Estimated by a model fitted to DFT

With estimated DFT-HSE06, we obtain for the (W_In + Beᵢ) complex in Ga1 In1 O4 Zn1 (P2/m, #10) (ordered alloy phase) (remark: shallow levels aren't counted) a transition level ε(4+/3+) measured from the VBM of 2.01 eV. With ML-estimated DFT-HSE06, we obtain for the (Bi_Ge + Naᵢ) complex in Ge an association energy (neutral defects, > 0 is attractive) of 0.08 eV.